| Crystal | Symmetry | Method | Electronic part of the relative permittivity (ε_el) |
|---|---|---|---|
| SrNaScTe3 | Cmcm | ML-r2SCAN | 7.45 |